| Formula | Space group | Method | Hole effective mass [mₑ] |
|---|---|---|---|
| Ba5Sb2O12C2 | C2 | ML-DFT-r2SCAN | 2.62 |